Estimated by a model fitted to DFT

Q: What does ML-estimated HSE06 give for Al at a Si site next to an extra, interstitial O atom in alpha-quartz SiO2 (P3221) (remark: shallow levels aren't counted)?
A: The ε(0/-1) above the valence band maximum is 2.78 eV.